{"formula": "Pr₇ScNb₈O₃₂", "sg": "C2", "xc": "ML-HSE", "remark": "4f levels left out", "estimated bandgap [eV]": 5.3}
{"formula": "Y₃Ir₇Ga₂", "sg": "R3̄m", "xc": "ML-HSE", "estimated bandgap [eV]": 0.0}
{"formula": "LiGaP₄O₁₂", "sg": "P2₁", "xc": "ML-HSE", "estimated bandgap [eV]": 7.4}
{"formula": "Sr₃Pb₂Be₄Ti₄O₁₇", "sg": "C2", "xc": "ML-HSE", "estimated bandgap [eV]": 3.6}
{"formula": "Ca3V2O3S4", "sg": "P63", "xc": "ML-HSE", "estimated bandgap [eV]": 1.6}
{"formula": "Ba2CrTaO6", "sg": "Fm-3m", "xc": "ML-GW (G0W0@r2SCAN)", "estimated bandgap [eV]": 3.5}
{"formula": "U4Al2FeNi6Ir7", "sg": "Pmm2", "xc": "ML-HSE", "estimated bandgap [eV]": 0.0}
{"formula": "Sr₃₀H₃₆Br₂N₂O₄", "sg": "P1̄", "xc": "ML-HSE", "estimated bandgap [eV]": 1.9}
{"formula": "C₈H₈BrNO₄S", "sg": "P1̄", "xc": "ML-G0W0 with spin-orbit coupling", "estimated bandgap [eV]": 5.5}
{"formula": "NaVMoO₆", "sg": "Cm", "xc": "ML-DD-r2SCANH with spin-orbit coupling", "estimated bandgap [eV]": 4.8}
{"formula": "AuSbTe2", "sg": "R-3m", "xc": "ML-HSE", "estimated bandgap [eV]": 0.0}
{"formula": "ordered MgTe₀.₂₅Se₀.₇₅", "sg": "Pmn2₁", "xc": "ML-HSE", "estimated bandgap [eV]": 3.5}
{"formula": "CsLiY2O4", "sg": "Cmcm", "xc": "ML-HSE", "estimated bandgap [eV]": 5.0}
{"formula": "AlSe₂N₂O₅F₇", "sg": "P1", "xc": "ML-HSE", "estimated bandgap [eV]": 4.4}
{"formula": "SrGaAlTe4", "sg": "P21/c", "xc": "ML-HSE", "estimated bandgap [eV]": 1.7}
{"formula": "NaPaNb₁₂O₃₃", "sg": "Amm2", "xc": "ML-HSE", "estimated bandgap [eV]": 3.0}